Learned estimates of DFT results for possibly hypothetical materials (not calculations):

Crystal; Symmetry; Functional; ΔH_f [eV/atom]
Au8InSn6Sr5Zn2; P-4m2; ML-r2SCAN+rVV10; -0.62
Al10Ga5La5Pd12Rh8; R-3m; ML-r2SCAN; -0.93
Hf7O15Pb; P2_1; ML-r2SCANh; -3.58
BiLiSe2; C2/c; ML-r2SCAN+rVV10; -0.79